Machine-learning estimates, not calculations

ML-estimated r2SCAN+rVV10 gives Fd-3m LaRh2(111) on P4/mcc NbTe4(111) a separation work of 2.3 J/m2.

ML-estimated r2SCAN+rVV10 gives Fd-3m ZnAl2S4(110) on Ama2 Sr2SnS4(010) a separation work of 0.6 J/m2.

ML-estimated r2SCAN+rVV10 predicts that the In(001)/FePd(101) interface has a separation work of 2.3 J/m2.

ML-estimated r2SCAN+rVV10 predicts that the FeAl6(100)/CdCN2(01-12) interface (remark: this method failed a lab check: work of separation) has a separation work of 1.2 J/m2.